ML-r²SCAN gives the (132) orthorhombic Ta4MnNiO12 surface (Cmmm) a VBM depth below vacuum of 5.97 eV.
ML-r2SCAN with HSE06's shift predicts that melt-quenched amorphous P23.4Mg12O53N11.6 (remark: a learned potential made the glass; this method failed a lab check) has a predicted Tauc optical gap of 6.26 eV.
ML-r2SCAN+rVV10 predicts that KErS2(0001) (R-3m) on CdCl2(0001) (R-3m) (remark: this method failed a lab check) has a work of separation (WoS) of 0.20 J/m².
ML-r²SCAN gives melt-quenched amorphous Ti12.9Y9.1Ge7.3Si5.6O65.2 (remark: a learned potential made the glass) a static k value of 14.9.
ML-HSE06 + SOC gives the Ga0.25In0.75As–Zn0.0625Cd0.625Mg0.3125S heterointerface, strained to InP (001) (remark: this method failed a lab check) a barrier height for holes going from In0.75Ga0.25As to Zn0.0625Cd0.625Mg0.3125S of 1.63 eV.
ML-HSE06 + SOC gives the Al0.875Ga0.125As0.625P0.375–GaP0.125As0.875 heterointerface, strained to GaAs (001) (remark: this method failed a lab check) a barrier height for electrons going from Al0.875Ga0.125As0.625P0.375 to GaAs0.875P0.125 of 0.09 eV.
ML-r2SCAN+rVV10 predicts that Si17H10N2O4 (P-1) has a valence-band hole effective mass of 1.34 mₑ.
ML-RPBE predicts that the (001) tetragonal AgTaIr2 surface (P4/mmm) has a RPBE adsorption energy of N of 1.36 eV.
ML-r2SCAN+rVV10 predicts that the (31-1) monoclinic Al2Zn6O surface (C2/m) has a vacuum work function of 4.25 eV.
ML-r²SCAN gives triclinic GaNaTe2 (P-1) a high-frequency dielectric constant ε_∞ of 6.39.
ML-r2SCAN+rVV10 gives PbMgCdO4 (P4122) a B_0 of 134 GPa.
ML-r2SCAN with HSE06's shift gives melt-quenched amorphous B15.2Si12.5In5.7W4.6O45.9N16.1 (remark: a learned potential made the glass; this method failed a lab check) a predicted Tauc optical gap of 4.01 eV.
ML-r2SCAN+rVV10 predicts that melt-quenched amorphous Ta21.6La9.7O68.7 (remark: a learned potential made the glass) has a formation energy of -3.30 eV/atom.
ML-r²SCAN predicts that the (110) cubic Ti2Sc2O7 surface (Fd-3m) (from the bulk band edges) has a VBM depth below vacuum of 6.50 eV.
ML-r2SCAN with hybrid band edges predicts that the amorphous Al0.9La0.1O1.5/GaN interface (remark: a learned potential made the glass; this method failed a lab check) has a barrier height for electrons going from GaN to Al0.9La0.1O1.5 of 2.57 eV.
ML-r²SCAN predicts that K2B6H6 (Fm-3m) has an average electron effective mass of 0.84 mₑ.